Surrogate-model predictions for materials that may not exist:

Mg2Fe6HgSe12 in P6_3mc, no. 186
functional: ML-r2SCAN
static dielectric constant ε_0: 20.4

Zn2Cr2W3MoS16 in I4_1md, no. 109
functional: ML-r2SCAN+rVV10
predicted band gap: 0.69 eV